Rough figures, taken from calculations and perturbed at random

formula	space group	case	theory	remark	result
SiGe	-	mobile interstitial P [-1], ordered zinc-blende	approximate r2SCAN	-	long-range migration barrier (in all three dimensions) 0.88 eV
LiTaO3	R3c	Sb atom at an interstitial site with charge +3, rhombohedral	approximate r2SCAN	-	long-range migration barrier (within the (0 0 1) plane) 4.21 eV
bcc Ta	-	O interstitial	approximate r2SCAN	-	migration barrier (in all three dimensions) 1.17 eV
BeO	-	mobile interstitial Cl in charge state -1, wurtzite	approximate HSE06	-	energy barrier for diffusion (excluding formation) (in all three dimensions) 1.79 eV
BAs	F-43m	interstitial Li atom in charge state +1, zinc-blende	approximate r2SCAN	-	rate-limiting migration barrier (in all three dimensions) 1.3 eV
SrTiO3	I4/mcm	Cl migration by the interstitial mechanism, tetragonal, charge +1	approximate r2SCAN	-	migration energy (in all three dimensions) 1.61 eV
HfO2	-	diffusing Pd interstitials carrying total charge +2, monoclinic	approximate r2SCAN	-	migration enthalpy (within the (1 0 0) plane) 4.03 eV
AlN	P63mc	-2 state of vacancy-assisted Ge on Al sites (with V_Al), wurtzite	approximate r2SCAN	-	migration barrier (within the (0 0 1) plane) 1.96 eV
Sc2O3	Ia-3	Fe_Sc-V_Sc pair with charge -3, bixbyite, unpaired electrons: 5	approximate r2SCAN	-	migration barrier (in all three dimensions) 2.56 eV
MgO	Fm-3m	interstitial Ti atoms, q = +4, rock-salt	approximate r2SCAN	In r2SCAN another form that isn't compact lies up to 0.3 eV below the one that the barrier counts from	diffusion barrier (in all three dimensions) 2.22 eV
ZrN	Fm-3m	Cr on the Zr site paired with a Zr vacancy, rock-salt	approximate r2SCAN	The lowest form has the vacancy as far from the guest as the definition allows, so they may repel, and be kept together only by the definition	rate-limiting migration barrier (in all three dimensions) 3.48 eV
AlAs	F-43m	diffusing Cl interstitials [+1], zinc-blende	approximate r2SCAN	-	energy barrier for diffusion (excluding formation) (in all three dimensions) 1.36 eV
ZrSiO4	-	Pd_int in charge state +2, zircon-type	approximate HSE06	-	migration energy (along [0 0 1]) 0.19 eV
Si2N2O	Cmc21	mobile interstitial Co in charge state 0, orthorhombic, unpaired electrons: 1	approximate HSE06	-	migration barrier (along [0 0 1]) 0.61 eV
Y3Al5O12	-	In interstitial with charge +1, garnet	approximate r2SCAN	-	energy barrier for diffusion (excluding formation) (in all three dimensions) 0 eV
bulk 2H-WS2	-	Ge in interstitial configuration carrying total charge 0	approximate r2SCAN	r2SCAN's barrier changed by -0.12 eV from the smaller supercell to the larger, so it may not be converged in the cell's size	migration enthalpy (within the (0 0 1) plane) 1.05 eV
cubic BN	-	interstitially diffusing Mg in the +2 charge state	approximate HSE06	-	diffusion barrier (in all three dimensions) 1.16 eV
monoclinic ZrO2	-	S on the O site paired with a O vacancy in the 0 charge state	approximate r2SCAN	In HSE06, in the smaller cell, the end of a hop relaxed to below the form that HSE06's barrier counts from, so that barrier may be too low by about 0.1 eV	migration barrier (along [0 1 0]) 2.33 eV
MoS2	-	W in interstitial configuration [0], bulk 2H, unpaired electrons: 2	approximate r2SCAN	r2SCAN's barrier changed by +0.12 eV from the smaller supercell to the larger, so it may not be converged in the cell's size; In r2SCAN a form with the displaced host atom further from the guest, or the host further rearranged, lies up to 0.1 eV below the lowest compact form	migration barrier (within the (0 0 1) plane) 1.25 eV
Ga2O3	-	+3 state of Mn(i), β-phase, unpaired electrons: 4	approximate r2SCAN	-	migration energy (along [0 1 0]) 0.32 eV
α-quartz SiO2	-	K_int^+1	approximate r2SCAN	-	migration enthalpy (along [0 0 1]) 0.09 eV
InGaAs2	P-4m2	diffusing Ni interstitials in the +1 charge state, ordered zinc-blende, unpaired electrons: 1	approximate r2SCAN	The search reached its limit of time before it had tried every likely hop, so a lower path is likelier than usual	energy barrier for diffusion (excluding formation) (within the (0 0 1) plane) 0.01 eV
hcp Ti	-	Zn_Ti + V_Ti complex	approximate r2SCAN	-	diffusion barrier (within the (0 0 1) plane) 1.04 eV
wurtzite GaN	-	0 state of the interstitial Ar atom	approximate HSE06	-	hopping barrier for long-range diffusion (within the (0 0 1) plane) 1.25 eV